Approximate values: calculated results with some random noise added.

In the case of the In0.25Ga0.75N/GaN(0001) heterojunction with an interfacial As_N defect (2.85×10¹⁴ per cm²), the energy of segregation to the interface from within GaN from approximate DFT (r2SCAN) is -0.5 eV.
For the energy change on moving the impurity from bulk silicon to the interface for Te in place of Ge or Si at the interface of Ge on Si(001) (1.69×10¹⁴ per cm²), the approximate hybrid DFT (HSE06) value is -0.04 eV.
The approximate DFT (r2SCAN) result for the energy of segregation to the interface from within GaSb of the InAs/GaSb(001) heterojunction with an interfacial Zn_Ga defect (1.33×10¹⁴ per cm²) is about -0.11 eV.
Density functional theory with approximate DFT (r2SCAN) puts the energy of segregation to the interface from within In0.5Ga0.5P for Bi replacing As or P at the interface of In0.5Ga0.5P grown on GaAs(001) (0.78×10¹⁴ per cm²) at -0.1 eV.
Applied to Mg in place of Al or Ga at the interface of Al0.25Ga0.75As on GaAs(001) (0.78×10¹⁴ per cm²), approximate DFT (r2SCAN) gives the energy of segregation to the interface from within Al0.25Ga0.75As as 0.00 eV.
Method: approximate DFT (r2SCAN); property: energy change on moving the impurity from bulk germanium to the interface; structure: S in place of Ge or Si at the interface of Ge on Si(001) (0.84×10¹⁴ per cm²); value: about -0.08 eV.
Turning to the AlN/GaN(0001) heterojunction with an interfacial Sb_N defect (2.85×10¹⁴ per cm²), the approximate DFT (r2SCAN) energy of segregation to the interface from within GaN amounts to about 0.01 eV.
For Si replacing Al or In at the interface of In0.5Al0.5As grown on InP(001) (0.72×10¹⁴ per cm²), the approximate DFT (r2SCAN) energy of segregation to the interface from within In0.5Al0.5As is -0.26 eV.
